{"compound": "orthorhombic AlZn3Hf4", "space_group": "Pmm2", "method": "ML-r2SCAN", "ε2^inter(2 eV)": 11.5}
{"compound": "rhombohedral UCe3Cs3S8", "space_group": "R-3m", "method": "ML-r²SCAN+rVV10 shifted to the HSE06 gap", "theoretical maximum power conversion efficiency of a 0.5 μm thick solar cell from direct absorption [%]": 7.6}
{"compound": "monoclinic uranyl difluoride (UO2F2)", "space_group": "P21/m", "system": "temp. 300 K", "method": "ML-r2SCAN", "wavenumber below which vibrational modes carry 90% of the heat current [cm-1]": 351}
{"compound": "triclinic ZrNa4O4", "space_group": "P-1", "method": "ML-r2SCAN", "total IR intensity [km/mol]": 3580}
{"compound": "Ga4Sn3Nb", "space_group": "I4/mmm", "method": "ML-r2SCAN", "elastic constant C11 [GPa]": 109}
{"compound": "triclinic Sn17H13BrReNO", "space_group": "P-1", "method": "ML-HSE06", "estimated band gap in the presence of spin-orbit coupling [eV]": 0.98}
{"compound": "Ca2Sr2O7", "space_group": "P-1", "method": "ML-HSE06", "linear birefringence": 0.075}
{"compound": "hexagonal Mn3Zn5O8", "space_group": "P-62m", "method": "ML-r2SCAN", "Weiss temperature [K]": -443}